None of the values below was calculated or measured; each is a machine-learned estimate of what the named method would yield. Some random noise has been added.

The ML-estimated r2SCAN functional places the work of separation (relaxed separated slabs minus the joined interface, per unit area, with the impurity on its preferred side) for Cu(001) bonded to rock salt-type TaN(110) with Cl at an areal density of 8.6 nm^-2 in between (remark: not checked against measurements) at 0.6 J/m2.
Density functional theory with ML-estimated HSE06 puts the total association energy (energy released when the vacancy and all dopants come together, all species neutral) for a single As4V defect in Si (Fd-3m) at 7.2 eV.
The entry for the Ag(001)/rock salt-type TiN(110) stack with C at a coverage of 1/3 ML between the layers (remark: this method has passed no lab check, and failed one on pairs that react) records the ML-estimated r2SCAN+rVV10 work of separation as about 2.1 J/m².
System: Au on the Si sublattice adjacent to Ca on the Si sublattice in silicon; functional: ML-estimated HSE06; binding energy (separated minus paired, all defects neutral): about 1.7 eV.
Our ML-estimated HSE06 estimate of the neutral-state binding energy for a defect pair in germanium with a single Mn interstitial next to Co on the Ge sublattice is 1.82 eV.
For interstitial H and the Cd_Si substitutional defect side by side in SiGe, ordered as zinc blende (the real alloy is random) (remark: all defects neutral), the ML-estimated HSE06 binding energy is 1.4 eV.
Here the neutral-state binding energy for substitutional Fe on the Si site and Se substituting for N on neighbouring sites in β-Si3N4 is given by ML-estimated HSE06 as about 5.9 eV.
In this work, the capture energy (drop in energy on adding one neutral interstitial to the neutral cluster) for the Mo interstitial bound to the vacancy-dopant cluster AlV in Si (Fd-3m) at the ML-estimated HSE06 level is 2.6 eV.
Note on a vacant site bordered by one S in substitutional positions in germanium after capturing Nb at an interstitial site: interstitial trapping energy (energy before capture minus energy after, neutral charge states throughout) with ML-estimated HSE06 is 2.31 eV.
